Rough figures, taken from calculations and perturbed at random

## 2H-WS₂ (P6₃/mmc), Re_W-C_S pair
approximate DFT-HSE06 results
remark: the donor level of Re_W is probably too deep
association energy for neutral defects (isolated defects minus complex): 1.24 eV

## diamond-cubic Ge (Fd-3m), vacancy of Ge next to interstitial F
approximate DFT-HSE06 results
association energy for (Va_Ge–Fᵢ)⁰ formed from Va_Ge⁻¹ + Fᵢ⁺¹ (isolated defects minus complex): 1.7 eV

## anatase (TiO₂), Y_Ti-F_O pair
approximate DFT-HSE06 results
association energy for (F_O–Y_Ti)⁺¹ formed from F_O⁺¹ + Y_Ti⁰ (isolated defects minus complex): 0.85 eV

## hexagonal GaN, Hᵢ-Mn_Ga pair
approximate DFT-HSE06 results
association energy for (Mn_Ga–Hᵢ)⁰ formed from Mn_Ga⁻¹ + Hᵢ⁺¹ (isolated defects minus complex): 1.43 eV

## monoclinic ZrO₂ (P2₁/c), Al_Zr-Al_Zr pair
approximate DFT-HSE06 results
association energy for neutral defects (isolated defects minus complex): 1.37 eV

## β-Si₃N₄, Va_N-Al_Si pair
approximate DFT-HSE06 results
association energy for neutral defects (isolated defects minus complex): 3.54 eV

## Cu₂O (Pn-3m), Va_O-Va_Cu pair
approximate DFT-HSE06 results
remark: the host may rearrange around v_Cu(0)
association energy for neutral defects (isolated defects minus complex): -0.83 eV

## zincblende Si₀.₅Ge₀.₅ (F-43m), B_Si-B_Ge pair, long-range-ordered alloy
approximate DFT-HSE06 results
remark: B_Si(-1) can rearrange into a lower defect
association energy for neutral defects (isolated defects minus complex): -1.27 eV

## β-Ga2O3 (C2/m), Al on Ga's site next to a vacancy of Ga
approximate DFT-HSE06 results
remark: Al_Ga–v_Ga can rearrange into a lower defect; v_Ga can rearrange into a lower defect
association energy for (Al_Ga–Va_Ga)⁰ formed from Al_Ga⁰ + Va_Ga⁰ (isolated defects minus complex): -0.31 eV

## ordered Hf₀.₅Zr₀.₅O₂ (Pc), W_Hf-La_Zr pair, long-range-ordered alloy
approximate DFT-HSE06 results
association energy for (La_Zr–W_Hf)⁻³ formed from La_Zr⁻¹ + W_Hf⁻² (isolated defects minus complex): -0.1 eV

## monoclinic HfO2 (P21/c), Nb on Hf's site next to S on O's site
approximate DFT-HSE06 results
remark: a level of Nb_Hf–S_O may be missing
association energy for (Nb_Hf–S_O)⁰ formed from Nb_Hf⁰ + S_O⁰ (isolated defects minus complex): 0.46 eV

## 2H-MoS2 (P63/mmc), vacancy of Mo next to interstitial H
approximate DFT-HSE06 results
association energy for neutral defects (isolated defects minus complex): 2.32 eV

## cubic GaAs, Va_As-Ga_As pair
approximate DFT-HSE06 results
remark: Ga_As–v_As can rearrange into a lower defect; v_As can rearrange into a lower defect
association energy for neutral defects (isolated defects minus complex): 1.07 eV

## hexagonal La₂O₃, Hᵢ-Ge_La pair
approximate DFT-HSE06 results
remark: the host may rearrange around Ge_La–H_i(-2)
association energy for (Ge_La–Hᵢ)⁻² formed from Ge_La⁻¹ + Hᵢ⁻¹ (isolated defects minus complex): 0.21 eV

## InGaZnO4 (P2/m), F on O's site next to interstitial F, an ordered alloy
approximate DFT-HSE06 results
remark: F_i can rearrange into a lower defect
association energy for (F_O–Fᵢ)⁰ formed from F_O⁺¹ + Fᵢ⁻¹ (isolated defects minus complex): 0.82 eV

## wurtzite AlN (P6₃mc), Ga_Al-C_N pair
approximate DFT-HSE06 results
association energy for (C_N–Ga_Al)⁰ formed from C_N⁰ + Ga_Al⁰ (isolated defects minus complex): 0.37 eV

## zincblende InP, Hᵢ-Be_In pair
approximate DFT-HSE06 results
association energy for neutral defects (isolated defects minus complex): 2.1 eV

## alpha-Al2O3 (R-3c), La on Al's site next to interstitial Cu
approximate DFT-HSE06 results
association energy for (La_Al–Cuᵢ)⁺¹ formed from La_Al⁰ + Cuᵢ⁺¹ (isolated defects minus complex): 0.71 eV

## 4H-SiC, Ge_Si-Ge_Si pair
approximate DFT-HSE06 results
association energy for (Ge_Si–Ge_Si)⁰ formed from Ge_Si⁰ + Ge_Si⁰ (isolated defects minus complex): -0.15 eV

## alpha-quartz SiO2 (P3221), Zr on Si's site next to interstitial O
approximate DFT-HSE06 results
association energy for (Zr_Si–Oᵢ)⁺² formed from Zr_Si⁰ + Oᵢ⁺¹ + h⁺ (isolated defects minus complex): 1.97 eV

## cubic Sc₂O₃ (Ia-3), Mg_Sc-F_O pair
approximate DFT-HSE06 results
remark: a level of F_O–Mg_Sc(-2) may be missing
association energy for (F_O–Mg_Sc)⁻² formed from F_O⁻¹ + Mg_Sc⁻¹ (isolated defects minus complex): 0.36 eV

## diamond cubic Si (Fd-3m), Cᵢ-B_Si pair
approximate DFT-HSE06 results
association energy for (B_Si–Cᵢ)⁰ formed from B_Si⁻¹ + Cᵢ⁺¹ (isolated defects minus complex): 1.76 eV

## Si2N2O (Cmc21), N on O's site next to N on O's site
approximate DFT-HSE06 results
association energy for Fermi energy at the conduction band edge (isolated defects minus complex): -0.54 eV

## rhombohedral perovskite LaAlO₃, Va_Al-F_O pair
approximate DFT-HSE06 results
association energy for Fermi energy at mid-gap (isolated defects minus complex): 0.81 eV

## bixbyite In₂O₃ (Ia-3), Ti_In-Ge_In pair
approximate DFT-HSE06 results
association energy for neutral defects (isolated defects minus complex): -0.06 eV

## α-quartz GeO2 (P3121), vacancy of Ge next to interstitial H
approximate DFT-HSE06 results
remark: v_Ge–H_i can rearrange into a lower defect; v_Ge can rearrange into a lower defect
association energy for (Va_Ge–Hᵢ)⁰ formed from Va_Ge⁻¹ + Hᵢ⁺¹ (isolated defects minus complex): 2.61 eV

## wurtzite ZnO (P63mc), Li on Zn's site next to N on O's site
approximate DFT-HSE06 results
remark: Li_Zn probably holds its hole too weakly here
association energy for (Li_Zn–N_O)⁻¹ formed from Li_Zn⁻¹ + N_O⁰ (isolated defects minus complex): 0.19 eV

## zircon (ZrSiO₄), Hᵢ-Va_Zr pair
approximate DFT-HSE06 results
association energy for (Va_Zr–Hᵢ)⁻¹ formed from Va_Zr⁻² + Hᵢ⁺¹ (isolated defects minus complex): 2.5 eV